Estimates, from a fitted model

# ML-estimated band gap E_g [eV]; ML-estimated thermal conductivity k [W/(m K)]; ML-estimated high-frequency relative permittivity; ML-estimated incompressibility [GPa]; ML-estimated enthalpy of formation from the elements [eV/atom]
Sr₀.₉₈Ca₀.₀₂O (Fm3̄m) | 5.71 6.7 3.45 92 -3.07
InSb₀.₉₇As₀.₀₃ | 0.17 8.5 15.2 46.9 -0.16
H₃CaMnO₃ | 3.92 3.28 3.09 51 -1.78
Rb9Mg6C8O24F5 | 6.83 1.48 2.35 49.8 -2.38
CuHg₃(SeCl₂)₂ | 1.86 0.468 5.3 27.7 -0.60
Mn₀.₁₅Cd₂.₈₅Sb₂ | 0.44 0.98 18.2 46.4 -0.09
EuKS₄Sn | 1.51 1.27 5.5 27.1 -1.35
ZnS₀.₈₄Se₀.₁₆ | 3.29 7.0 5.3 75 -1.03